NASICON-type BaTi4(PO4)6 / ML-r2SCAN / electron mass (along c): 16.0 m_e
BaSi on β-Ga2O3(100) / ML-r2SCAN with HSE06 band edges (remark: this method failed a lab check) / hole barrier: 4.19 eV
H10C11SN4O2 (R32) / ML-r2SCAN shifted to the HSE06 gap / refractive index at 589 nm (across c): 1.91
Sc6P3TeS2 (C2/m) / ML-r2SCAN / absorption of a small sphere in water (400 to 700 nm): 12.3 μm²/μm³
Sr3AgSn2 (Pnma) / ML-r2SCAN / elastic constant (C33): 54 GPa
Zn3In12CoRh2 (I4/mcm) / ML-r2SCAN / states at the Fermi level: 0.424 per eV per atom
NaBaTaTe4 (P21/m) / ML-r2SCAN+rVV10 shifted to the HSE06 gap / onset of direct absorption at 1 per μm: 1.86 eV
NaAg2AsS4 (I-42m) / ML-r2SCAN / elastic constant (C33): 43 GPa